# Predictions of a model fitted to DFT (not simulated directly)

Within ML-r2SCAN, cubic KLi2Sb (I23) is found to have a c_V(298 K) of 0.528 J/(g K).